compound; symmetry; case; theory; result
CsAuBr4; C2/c; -; ML-r2SCAN+rVV10; mh 3.6 m_e
P₅H₁₈Cl₃O₁₆; No. 19; -; ML-r2SCAN+rVV10; mh 20.5 m_e
Hg₄Te₃AsO₁₂; No. 14; carriers: holes; ML-HSE06 with spin-orbit coupling where it matters, averaged at 300 K, over all directions; average hole effective mass (HSE06) 2.51 m_e
CsInSnF6; P-1; -; ML-r2SCAN; mh 4.0 m_e
RbHgTaBr₆; No. 149; -; ML-r2SCAN+rVV10; mh 6.6 m_e
C₁₆H₁₂N₂S₃; No. 2; -; ML-r2SCAN+rVV10; mh 6.5 m_e
K₂MgFe₂NiP₄O₁₆; No. 4; -; ML-r2SCAN+U; mh 12.8 m_e
AcAlO₃; No. 221; -; ML-r2SCAN; mh 1.57 m_e